Predictions of a model fitted to DFT for materials that may not exist.

With an ML model of the study of adsorption in HSE06 (starting from r2SCAN's structures), we obtain for the (103) surface of MgCu2P4 [Fddd] an energy of adsorption of CH3 from the Heyd–Scuseria–Ernzerhof (HSE06) functional of 0.20 eV.
With ML-RPBE, we obtain for the CoMg3Te4(100) surface [P-43m] a H adsorption energy (RPBE) of 0.88 eV.
Calculations on the (105) surface of CrCo2 [I4/mmm] with ML-RPBE yield a H adsorption energy (RPBE) of -0.58 eV.
Calculations on the MgPt2Zn3(10-1) surface [C2] with ML-DFT (r2SCAN) yield an adsorption energy E_ads of F at the r2SCAN level of -1.57 eV.
With ML-DFT (r2SCAN), we obtain for the Mg4Ni2CuNSb4(010) surface [Pc] a r2SCAN E_ad(CO) of -1.57 eV.
Calculations on the (0001) surface of Ta2Cr3Ge [R-3m] with ML-RPBE yield a RPBE-calculated adsorption energy E_ads for CO of -2.29 eV.
With ML-RPBE, we obtain for the (10-14) surface of Ti6Mn3Nb8Fe10 [R-3m] a RPBE-calculated adsorption energy E_ads for CO of -2.56 eV.
With ML-RPBE, we obtain for the (100) surface of Mo3Pt [Pm-3n] a RPBE-calculated adsorption energy E_ads for OOH of 2.36 eV.
Calculations on the (001) surface of HfTiAs [I4/mmm] with ML-DFT (r2SCAN) yield a r2SCAN E_ad(CO) of -1.58 eV.
Calculations on the (10-10) surface of ZnRu2O6 [P321] with ML-RPBE yield a RPBE-calculated adsorption energy E_ads for OOH of 3.83 eV.
Calculations on the YRu2GeSi(110) surface [I4mm] with ML-BEEF-vdW, on RPBE's structures yield an adsorption energy ΔE_ads of OH calculated with the BEEF-vdW functional of -1.23 eV.
Calculations on the CsLi2Cu3As2(0001) surface [R-3m] with ML-RPBE yield a RPBE-calculated adsorption energy E_ads for CO of -0.17 eV.
Calculations on the NaMg2Te4(100) surface [Immm] with ML-RPBE yield a N adsorption energy (RPBE) of 1.50 eV.
Calculations on the Cd4MnTe5(100) surface [I-4] with ML-RPBE yield a C adsorption energy (RPBE) of 4.80 eV.
Calculations on the Ti2IrC3(011) surface [Pnma] with an ML model of the study of adsorption in HSE06+D4 (starting from r2SCAN+rVV10's structures) yield an energy change on sulfur adsorption using the HSE06 hybrid functional with Grimme's D4 dispersion of -1.78 eV.
With ML-RPBE, we obtain for the Sc4Ti2Si3N3(001) surface [C2/c] a N adsorption energy (RPBE) of -1.27 eV.